Machine-learning estimates, not calculations

[estimated r²SCAN+rVV10] cubic LaTe(100) on a SiC(110) [F4̄3m] substrate (remark: this method failed a lab check: work of separation): work of separation = 2.17 J/m2